Estimated by a model fitted to DFT

According to ML-estimated r2SCAN+rVV10, a BaPd (010) (Cmcm)/WP2 (010) (Cmc21) junction has a separation work of 1.48 J/m².

At the ML-estimated r2SCAN+rVV10 level, a CuInTe2 (110) (I-42d)/Te (10-10) (P3121) junction shows a separation work of 0.46 J/m².

According to ML-estimated r2SCAN+rVV10, a Ta3Al2C (110) (P4132)/AlInP2 (100) (P-4m2) [zincblende (110)] junction (remark: this method failed a lab check: work of separation) has a separation work of 2.33 J/m².

At the ML-estimated r2SCAN+rVV10 level, a Ni (100) (Fm-3m)/SrCuAs (10-10) (P63/mmc) junction (remark: this method failed a lab check: work of separation) shows a separation work of 1.77 J/m².

According to ML-estimated r2SCAN+rVV10, Fm-3m Au(100) on Fm-3m Co2FeSi(100) has a separation work of 3.49 J/m².

At the ML-estimated r2SCAN+rVV10 level, a CoSi (111) (P213)/Cr3Si (100) (Pm-3n) junction shows a separation work of 4.38 J/m².

According to ML-estimated r2SCAN+rVV10, a CoGe (001) (C2/m)/PtGe2 (010) (Pnnm) junction has a separation work of 2.85 J/m².

At the ML-estimated r2SCAN+rVV10 level, a Ru2B3 (10-12) (P63/mmc)/TaS2 (0001) (P63/mmc) junction shows a separation work of 1.6 J/m².

According to ML-estimated r2SCAN+rVV10, a MoC (11-20) (P-6m2)/Li (100) (Im-3m) junction has a separation work of 2.48 J/m².

According to ML-estimated r2SCAN+rVV10, Fm-3m SrS(100) on Pa-3 PtAs2(100) has a separation work of 0.58 J/m².

According to ML-estimated r2SCAN+rVV10, an YB2 (11-20) (P6/mmm)/CaWO4 (112) (I41/a) junction (remark: this method failed a lab check: work of separation) has a separation work of 1.14 J/m².

According to ML-estimated r2SCAN+rVV10, Fm-3m Cu(100) on Pm-3m ScRh3(110) has a separation work of 3.44 J/m².

At the ML-estimated r2SCAN+rVV10 level, a TaMoN (001) (P4/nmm)/HfS2 (0001) (P-3m1) junction (remark: this method failed a lab check: work of separation) shows a separation work of 1.13 J/m².

According to ML-estimated r2SCAN+rVV10, I4/mmm Tb2O2Te(102) on P-3m1 AgScSe2(10-14) has a separation work of 1.01 J/m².

At the ML-estimated r2SCAN+rVV10 level, a NbSi2 (10-10) (P6222)/InBi (001) (P4/nmm) junction shows a separation work of 1.2 J/m².

According to ML-estimated r2SCAN+rVV10, a PaAs (100) (Fm-3m)/Ru5Si3 (010) (Pbam) junction has a separation work of 3.43 J/m².

According to ML-estimated r2SCAN+rVV10, a La (111) coating on Ta-terminated aluminium diboride-structured TaB2 (0001) (remark: this method has passed no lab check, and failed one on pairs that react) has an ideal work of separation (W_sep) of 3.13 J/m².

At the ML-estimated r2SCAN+rVV10 level, an YAg (100) (Pm-3m)/TiS3 (001) (P21/m) junction (remark: this method failed a lab check: work of separation) shows a separation work of 3.9 J/m².

At the ML-estimated r2SCAN+rVV10 level, a BaCu2S2 (101) (Pnma)/AlAs (111)B (F-43m) junction shows a separation work of 1.21 J/m².

According to ML-estimated r2SCAN+rVV10, P4/mmm CoPt(100) on Fm-3m HoS(100) has a separation work of 2.72 J/m².

According to ML-estimated r2SCAN+rVV10, P4/mmm MnGa(001) on P4/nmm HfSiS(001) has a separation work of 1.66 J/m².

According to ML-estimated r2SCAN+rVV10, an YScO3 (100) (Pnma)/Cu3VSe4 (110) (P-43m) junction has a separation work of 1.02 J/m².

At the ML-estimated r2SCAN+rVV10 level, P-3m1 Ti2O(01-11) on Im-3m Li(110) shows a separation work of 1.52 J/m².

At the ML-estimated r2SCAN+rVV10 level, a LiOH (001) (P4/nmm)/RbHoS2 (11-20) (R-3m) junction shows a separation work of 0.38 J/m².

At the ML-estimated r2SCAN+rVV10 level, a W2C (101) (Pbcn)/PdHg (110) (P4/mmm) junction shows a separation work of 2.9 J/m².

According to ML-estimated r2SCAN+rVV10, Cmcm YGe(010) on Fm-3m Ag(110) has a separation work of 2.14 J/m².

According to ML-estimated r2SCAN+rVV10, Pm-3m ErMg(111) on P-3m1 ZrS2(0001) (remark: this method failed a lab check: work of separation) has a separation work of 2.22 J/m².

According to ML-estimated r2SCAN+rVV10, Pm-3n Nb3Te(111) on P63/mmc Sr(0001) has a separation work of 1.71 J/m².

At the ML-estimated r2SCAN+rVV10 level, a Mg2NF (001) (I41/amd)/Ba2CaWO6 (110) (I4/m) junction shows a separation work of 2.27 J/m².

At the ML-estimated r2SCAN+rVV10 level, a LaCu2 (0001) (P6/mmm)/Na (110) (Im-3m) junction shows a separation work of 1.3 J/m².

According to ML-estimated r2SCAN+rVV10, a TiAl (101) (P4/mmm)/HfS2 (0001) (P-3m1) junction (remark: this method failed a lab check: work of separation) has a separation work of 1.15 J/m².

At the ML-estimated r2SCAN+rVV10 level, R-3m NiCl2(0001) on P212121 BaGeO3(001) shows a separation work of 0.31 J/m².